Surrogate-model predictions for real and hypothetical materials:

ML-r2SCAN+rVV10 gives amorphous Si$_{0.72}$Ca$_{0.18}$B$_{0.1}$O$_{0.885}$N$_{0.59}$ (remark: a learned potential made the glass) a mass density ρ$_{m}$ of 2.66 g/cm3. ML-r2SCAN+rVV10 gives Na2Ca2CO7 (C2/m) a m$_{e}$* of 1.08 m0. ML-r2SCAN with HSE06 band edges predicts that a ZrGe contact on Ge(110) (remark: this method failed a lab check) has an n-type barrier height of 0.53 eV. ML-r2SCAN+rVV10 predicts that Rb5BiTiO3 (Cmc21) has a bulk modulus B$_{0}$ of 18.7 GPa.